These calculated values have been blurred a little, so none is exact.

The approximate DFT (r2SCAN) number for the grain boundary segregation free energy of Os in Mo at 400 K is -0.80 eV.
For K in the W matrix (T = 700 K), approximate DFT (r2SCAN) gives the grain boundary segregation free energy as -2.54 eV.
Property: grain boundary segregation free energy; system: Y in the Pd matrix (T = 750 K); approximate DFT (r2SCAN) value: about -0.5 eV.
With exchange and correlation described by approximate DFT (r2SCAN), the grain boundary segregation free energy for Pd in the Ta matrix (T = 600 K) is -0.8 eV.
Our approximate DFT (r2SCAN) estimate of the grain boundary segregation free energy for Ga in hcp Co at 750 K is about 0.10 eV.
The approximate DFT (r2SCAN) prediction for the grain boundary segregation free energy of W in Ir at 600 K is -0.24 eV.
This section concerns In in Ag at 750 K, whose grain boundary segregation free energy in approximate DFT (r2SCAN) is about -0.55 eV.
Within approximate DFT (r2SCAN), the grain boundary segregation free energy for La-doped hcp-Co at 500 K comes to -1.30 eV.
With approximate DFT (r2SCAN), the grain boundary segregation free energy for Zr in the Ru matrix (T = 850 K) is -0.5 eV.
What does approximate DFT (r2SCAN) give for the grain boundary segregation free energy of Hf-doped hcp-Co at 600 K? -0.6 eV.
Estimated grain boundary segregation free energy for Rh in hcp Co at 600 K (approximate DFT (r2SCAN)): about -0.1 eV.
If you need the grain boundary segregation free energy for Tc in the Ta matrix (T = 600 K), approximate DFT (r2SCAN) gives about -0.12 eV.
Question: For Cd in the Cu matrix (T = 700 K), what is the grain boundary segregation free energy in approximate DFT (r2SCAN)? Answer: about -0.48 eV.
Approximate DFT (r2SCAN) grain boundary segregation free energy for Ir in Pt at 450 K: -0.2 eV.
For a system consisting of Ga in the Ag matrix (T = 900 K), the approximate DFT (r2SCAN) grain boundary segregation free energy is about -0.25 eV.
For reference, the approximate DFT (r2SCAN) grain boundary segregation free energy for S in the Pd matrix (T = 700 K) is -1.4 eV.
